# Estimates from a network trained on simulations for known or invented materials

Calculations on the BeSe (110)/Bi2O3 (010) heterojunction with ML-r2SCAN+rVV10 with HSE06 band edges yield a VBM of the film relative to the substrate of 0.81 eV.
With ML-DFT (r2SCAN), we obtain for a (11-21) slab of SrSi4Ge [No. 187] a surface energy σ of 0.76 J m-2.
With an ML model of a learned potential, we obtain for amorphous Si74Sc21La5 oxynitride with 37% N a ρ of 3.10 g cm⁻³.
With ML-DFT (r2SCAN), we obtain for ordered Hf0.5Zr1.5CoSb [No. 121] a formation energy per atom of -0.59 eV per atom.
Calculations on Sc4CS3 [No. 65] with ML-DFT (r2SCAN) yield a shear modulus of elasticity of 83 GPa.
Calculations on Yb2MgSi2 [No. 127] with ML-DFT (r2SCAN) yield a plasma energy of 2.38 eV.
Calculations on amorphous Ti53Al47 oxide with ML-r2SCAN+rVV10 (remark: a learned potential made the glass) yield a formation energy relative to the pure elements of -3.26 eV per atom.
Calculations on LiTa2Ti2TlO10 [No. 156] with ML-hybrid DFT (HSE06) yield an estimated Eg of 3.33 eV.
Calculations on Na2Mg2NiH6 [No. 62] with ML-DFT (r2SCAN) yield an effective mass of a hole (m*h) of 1.42 m₀.
With ML-hybrid DFT (HSE06), we obtain for the F_i defect in MgPbF6 [No. 148] (remark: further charges may be stable) a trap level Et − Ev (0/1+) of 1.47 eV.
With ML-r2SCAN, from the Fermi surface, we obtain for Au2PdGa [No. 123] a mean plasma frequency of 6.32 eV.
Calculations on the (100) surface of S2O5 [P21/c] with ML-r2SCAN+rVV10 yield a VBM depth below vacuum of 8.62 eV.